Properties predicted by machine learning for real and hypothetical materials.

Calculations on CaHf2N3 in P6_3/mmc with ML-r²SCAN yield a plasma frequency of 4.10 eV.
With ML-r²SCAN, we obtain for CuMn4AlSe8 in I4mm a formation energy of -0.74 eV per atom.
With ML-r²SCAN, we obtain for the (110) surface plane of Sc10O10TeSe4 in Cmm2 an ionization potential of 5.10 eV.
Calculations on P4/nmm BiOI(001) on I-42m Cu2CdSiTe4(001) with ML-r2SCAN+rVV10 with HSE06 band edges yield a valence offset (film less substrate) of -2.28 eV.
Calculations on melt-quenched amorphous B0.453C0.084N0.463:H (5 at.% H, mass density 3.013 g cm⁻³) with ML-r²SCAN (remark: a learned potential made the glass) yield a static dielectric constant of 8.3.
With ML-r2SCAN and r2SCAN+rVV10, we obtain for CrSbTe2S in R3m a static dielectric constant of 42.1.
Calculations on SrYLaSnO6 in Pc with ML-r²SCAN yield a static dielectric constant of 20.7.
With ML-HSE06 + SOC, we obtain for the In0.125Ga0.875As0.1875Sb0.8125–AlSb heterointerface (substrate: AlSb(001)) (remark: this method failed a lab check) a hole barrier from the first layer into the second of 0.46 eV.
With ML-r2SCAN+rVV10, we obtain for the (110) surface plane of TiPt5Al in P4/mmm a surface energy of 2.51 J/m².
Calculations on 1L PbI2 on a PtTe electrode with ML-r2SCAN+rVV10 yield a unrelaxed work of separation of 0.22 J/m².
With ML-r²SCAN, we obtain for the (11-20) surface plane of copper(I) thiocyanate in R3m (from the bulk band edges) an ionization potential of 4.89 eV.
Calculations on DyCl3(010) on a CsPbCl3(110) substrate with ML-r2SCAN+rVV10 with HSE06 band edges (remark: 4f levels left out) yield a valence offset (film less substrate) of -2.83 eV.
Calculations on BL Rb2Pt(SH)6 with ML-r2SCAN+rVV10 (remark: this method failed a lab check) yield a work of separation of 0.296 J/m².
With ML-r²SCAN, we obtain for melt-quenched amorphous tin zinc gallium oxide (Zn/(Sn+Zn+Ga) = 0.19, Ga/(Sn+Zn+Ga) = 0.09) (remark: a learned potential made the glass) a static dielectric constant of 14.4.
Calculations on Ca2GeSi3O10 in P2_1 with ML-HSE yield a predicted band gap of 6.21 eV.
Calculations on the Nb4O5(100)/Bi2Te3(0001) contact with ML-r2SCAN+rVV10 with HSE06 band edges (remark: this method failed a lab check) yield an electron barrier of -0.68 eV.
Calculations on Zr(0001) on TiO2(100) (rutile structure) with ML-r2SCAN+rVV10 (remark: this method failed a lab check) yield a work of separation of 2.82 J/m².
With ML-r2SCAN+rVV10, we obtain for melt-quenched amorphous indium hafnium titanium oxide (Hf/(In+Hf+Ti) = 0.15, Ti/(In+Hf+Ti) = 0.12) (remark: a learned potential made the glass) a formation energy of -2.32 eV/atom.
With ML-HSE06 + SOC, we obtain for In0.4375Al0.4375Ga0.125As/AlAs0.6875Sb0.3125 on InP(001) (remark: this method failed a lab check) a hole barrier from the first layer into the second of -0.12 eV.
With ML-r²SCAN, we obtain for LaRhPdIn in P-6m2 a shear modulus of 29.8 GPa.
Calculations on amorphous Si72La28 oxynitride with 20% N with an ML model of a learned potential yield a density of 3.74 g/cm³.
Calculations on a dilute As solute in Ir in Fm-3m with ML-r²SCAN yield a heat of solution from its element of 1.61 eV.
With ML-r²SCAN, we obtain for the (010) surface plane of Y2Tc2C3 in C2/m a work function of 3.58 eV.
With ML-r2SCAN+rVV10, we obtain for melt-quenched amorphous titanium tantalum aluminum zirconium oxide (Ta/(Ti+Ta+Al+Zr) = 0.37, Al/(Ti+Ta+Al+Zr) = 0.19, Zr/(Ti+Ta+Al+Zr) = 0.04) (remark: a learned potential made the glass) a Young's modulus of 109 GPa.